Estimated by a model fitted to DFT

4H-SiC (space group P63mc), C on Si's site next to Ti on Si's site
functional: surrogate hybrid DFT (HSE06)
binding energy (positive if they attract) (C_Si(0) + Ti_Si(-1) → C_Si–Ti_Si(-1)): 0.26 eV

monoclinic ZrO2, Te_O-Nb_Zr pair
functional: surrogate hybrid DFT (HSE06)
binding energy (positive if they attract) (between neutral defects): 0.53 eV

monoclinic HfO2, Cu_i-v_O pair
functional: surrogate hybrid DFT (HSE06)
binding energy (positive if they attract) (between neutral defects): 1.71 eV

β-Ga2O3 (space group C2/m), Ta on Ga's site next to interstitial Cl
functional: ML-predicted hybrid DFT (HSE06)
binding energy (positive if they attract) (Ta_Ga(+1) + Cl_i(0) → Ta_Ga–Cl_i(+1)): 0.94 eV

h-BN (space group P63/mmc, No. 194), Nb_B-F_N pair
functional: surrogate hybrid DFT (HSE06)
binding energy (positive if they attract) (Fermi level at the conduction band's bottom): 3.39 eV

Ge, Li_i-S_Ge pair
functional: ML-hybrid DFT (HSE06)
binding energy (positive if they attract) (between neutral defects): 0.61 eV

rutile SnO2 (space group P42/mnm, No. 136), v_O-Se_O pair
functional: ML-hybrid DFT (HSE06)
binding energy (positive if they attract) (Se_O(0) + v_O(+2) → Se_O–v_O(+2)): 0.72 eV

wurtzite GaN (space group P63mc), interstitial Ga next to interstitial Ni
functional: ML-estimated hybrid DFT (HSE06)
binding energy (positive if they attract) (Ga_i(+1) + Ni_i(0) + e⁻ → Ga_i–Ni_i(0)): 0.76 eV